Output of a DFT surrogate (not simulated directly).

We ran ML-r2SCAN meta-GGA on amorphous Si0.91Ta0.05Sc0.04O1.41N0.4 (remark: a learned potential made the glass) and found that its ΔEf is -2.44 eV/atom.

We ran ML-r2SCAN meta-GGA on amorphous As oxynitride with 35% N (remark: a learned potential made the glass) and found that its ΔEf is -1.20 eV/atom.

We ran ML-r2SCAN meta-GGA on amorphous La64Si28Ta8 oxide (remark: a learned potential made the glass) and found that its ΔEf is -3.46 eV/atom.

When amorphous Si0.44Sr0.4Al0.16O1.41N0.07 is calculated with ML-r2SCAN meta-GGA (remark: a learned potential made the glass), the ΔEf is -3.05 eV/atom.

We ran ML-r2SCAN+D3 on amorphous Sb38Te62 (at.%) (remark: a learned potential made the glass) and found that its ΔEf is 0.00 eV/atom.

We ran ML-r2SCAN meta-GGA on amorphous Al0.38Si0.37Y0.25O0.84N0.56 (remark: a learned potential made the glass) and found that its ΔEf is -2.43 eV/atom.

When amorphous TiO2–SiO2–Al2O3–Ta2O5 (56.3 mol% TiO2, 28.7 mol% SiO2, 10.9 mol% Al2O3, 4 mol% Ta2O5) is calculated with ML-r2SCAN meta-GGA (remark: a learned potential made the glass), the ΔEf is -2.97 eV/atom.

We ran ML-r2SCAN meta-GGA on amorphous Pt56Ti44 oxide (remark: a learned potential made the glass) and found that its ΔEf is -2.07 eV/atom.

We ran ML-r2SCAN meta-GGA on amorphous Si96Nd4 oxide (remark: a learned potential made the glass) and found that its ΔEf is -2.95 eV/atom.

When amorphous As23Sb23Te29Se25 (at.%) is calculated with ML-r2SCAN+D3 (remark: a learned potential made the glass), the ΔEf is -0.01 eV/atom.

When amorphous Ge12As24Te6Se58 (at.%) is calculated with ML-r2SCAN+D3 (remark: a learned potential made the glass), the ΔEf is -0.07 eV/atom.

We ran ML-r2SCAN+D3 on amorphous Ge16Si3Sb10Se71 (at.%) (remark: a learned potential made the glass) and found that its ΔEf is -0.16 eV/atom.

When amorphous Si86Sc10Y4 oxynitride with 37% N is calculated with ML-r2SCAN meta-GGA (remark: a learned potential made the glass), the ΔEf is -2.23 eV/atom.

When amorphous SiO2–Al2O3–Sc2O3 (62.1 mol% SiO2, 27.6 mol% Al2O3, 10.3 mol% Sc2O3) is calculated with ML-r2SCAN meta-GGA (remark: a learned potential made the glass), the ΔEf is -3.10 eV/atom.

We ran ML-r2SCAN meta-GGA on amorphous Si40Sr35Ta25 oxide (remark: a learned potential made the glass) and found that its ΔEf is -3.11 eV/atom.

We ran ML-r2SCAN+D3 on amorphous Ge22Si62Te16 (remark: a learned potential made the glass) and found that its ΔEf is -0.14 eV/atom.

When amorphous Al2O3–SiO2 (66.7 mol% Al2O3, 33.3 mol% SiO2) is calculated with ML-r2SCAN meta-GGA (remark: a learned potential made the glass), the ΔEf is -3.07 eV/atom.

When amorphous Al56Si33Mg11 oxide is calculated with ML-r2SCAN meta-GGA (remark: a learned potential made the glass), the ΔEf is -3.03 eV/atom.

We ran ML-r2SCAN+D3 on amorphous Ge6Sb20Te67S7 (at.%) (remark: a learned potential made the glass) and found that its ΔEf is 0.01 eV/atom.

When amorphous Ge32Si8Sb7O53 (at.%) is calculated with ML-r2SCAN+D3 (remark: a learned potential made the glass), the ΔEf is -1.48 eV/atom.

When amorphous SiO2–Y2O3–Al2O3 (58.2 mol% SiO2, 27.7 mol% Y2O3, 14.2 mol% Al2O3) is calculated with ML-r2SCAN meta-GGA (remark: a learned potential made the glass), the ΔEf is -3.32 eV/atom.

When amorphous Si14Te42S44 (at.%) is calculated with ML-r2SCAN+D3 (remark: a learned potential made the glass), the ΔEf is -0.18 eV/atom.

When amorphous Ga21Ge18Si10Se51 (at.%) is calculated with ML-r2SCAN+D3 (remark: a learned potential made the glass), the ΔEf is -0.33 eV/atom.

When amorphous Si52Ta48 oxynitride with 22% N is calculated with ML-r2SCAN meta-GGA (remark: a learned potential made the glass), the ΔEf is -2.43 eV/atom.